Machine-learning estimates, not calculations

Compound & Theory & Work of separation per unit area [J/m²] \\
\hline
NbIr (110)/Cr (110) interface & ML-predicted r2SCAN+rVV10 & 4.8 \\